Estimates, from a fitted model

Columns: ML-estimated bandgap [eV]; ML-estimated total thermal conductivity [W m⁻¹ K⁻¹]
YTeS₂O₈ 4.58 1.6
As₄BrRbS₆ 2.14 1.0
neodymium bismuth chloride (Nd₀.₀₆Bi₀.₉₄Cl₃) 3.33 0.48
RbSbO₃ 4.06 3.9
orthorhombic Zn₀.₆₅Mn₀.₃₅GeN₂ (Pna2₁) 2.75 10
Ag₂CdSiO₄ 2.38 1.4
Cs₁.₂₂₅InAg₀.₅₂₅Sb₅.₇₅Se₁₁ 1.08 0.46
Hg₂GeS₄ 2.18 0.8
tetragonal terbium lutetium vanadium oxide (Tb₀.₂Lu₀.₈VO₄) (I4₁/amd) 3.66 6.7
Mg₂Nb₂ZnIn₄S₁₄ 1.82 1.0
Rb₂PtI₂Br₄ 1.53 0.52
gallium copper selenide (Ga₁.₉Cu₀.₁Se₂.₈₅) 2.01 2.1
Ca2Ni0.1Pt2.9O8 1.73 7.1
AlCdAsO 1.67 4.1
orthorhombic potassium rubidium tin iodide (K₀.₆₁Rb₀.₃₉SnI₃) (Pnma) 1.80 0.31
triclinic FeCd₈H₇NO₂ (P1̄) 1.59 1.2
Ge₂In₂Te₂Se₃ 1.06 0.75
KCu₂BBr₂O₃ 2.86 2.2
trigonal nickel aluminum sulfide (NiAl₂S₄) (P3̄m1) 1.60 5.0
zinc magnesium cadmium sulfide (Zn₀.₆MgCd₃.₄S₅) 2.94 3.4
TiCu₃As₂Se₂ 0.88 2.2
rhombohedral copper lithium bismuth selenide (Cu₀.₃₉₄₈Li₀.₀₂₅₂Bi₂Se₃) (R3̄m) 0.64 0.64
O₁₇Si₄Sm₆ 6.36 2.2
Li0.1Na0.9AsSe2 1.72 0.8